Surrogate-model predictions

Im-3m W(110) on I-42d ZnGeAs2(110) was studied in ML-predicted r2SCAN+rVV10 (remark: this method failed a lab check: work of separation), where its work of separation per unit area equals 2.95 J/m2.

Cmcm HfTe5(010) on P-3m1 PdTe2(0001) was studied in ML-predicted r2SCAN+rVV10, where its work of separation per unit area equals 0.3 J/m2.

an orthorhombic P(010)/monoclinic Y2GeO5(20-1) stack was studied in ML-predicted r2SCAN+rVV10, where its work of separation per unit area equals 0.36 J/m2.

Within ML-predicted r2SCAN+rVV10, R-3m PdCoO2(01-12) on Pm-3n Mo3Ga(110) is found to have a work of separation per unit area of 3.15 J/m2.

Within ML-predicted r2SCAN+rVV10, a cubic BaMoO3(100)/monoclinic As2Te3(001) stack (remark: this method failed a lab check: work of separation) is found to have a work of separation per unit area of 0.91 J/m2.

Within ML-predicted r2SCAN+rVV10, Pnma CoB(210) on Fm-3m Li3Sb(110) (remark: this method failed a lab check: work of separation) is found to have a work of separation per unit area of 1.86 J/m2.

Within ML-predicted r2SCAN+rVV10, a hexagonal MoC(10-10)/hexagonal NdGa2(0001) stack is found to have a work of separation per unit area of 3.67 J/m2.

Within ML-predicted r2SCAN+rVV10, a SnSe(010) [Cmcm]/cubic ZnGa2O4(100) stack is found to have a work of separation per unit area of 0.89 J/m2.

Within ML-predicted r2SCAN+rVV10, a fcc Al(100)/rhombohedral CsICl2(11-20) stack (remark: this method failed a lab check: work of separation) is found to have a work of separation per unit area of 0.46 J/m2.

Within ML-predicted r2SCAN+rVV10, a trigonal Ti3O(0001)/rhombohedral NaNO3(0001) stack (remark: this method failed a lab check: work of separation) is found to have a work of separation per unit area of 5.51 J/m2.

a cubic LuMg(111)/trigonal HfTe2(0001) stack was studied in ML-predicted r2SCAN+rVV10, where its work of separation per unit area equals 1.41 J/m2.

Within ML-predicted r2SCAN+rVV10, AgMg(110) deposited on SiC(10−10) (4H type) (remark: this method failed its lab check) is found to have an interface separation energy of 2.29 J/m2.

Cmmm Nb5B6(010) on P63mc BeO(11-20) was studied in ML-predicted r2SCAN+rVV10 (remark: this method failed a lab check: work of separation), where its work of separation per unit area equals 2.15 J/m2.

Within ML-predicted r2SCAN+rVV10, I4/mcm AgAuF4(110) on Cc Ga2Se3(010) is found to have a work of separation per unit area of 0.79 J/m2.

R-3m HgIn(01-12) on R-3m KTbS2(10-14) was studied in ML-predicted r2SCAN+rVV10 (remark: this method failed a lab check: work of separation), where its work of separation per unit area equals 0.63 J/m2.

a cubic CsBr(110)/tetragonal Sr4P2O(101) stack was studied in ML-predicted r2SCAN+rVV10, where its work of separation per unit area equals 0.4 J/m2.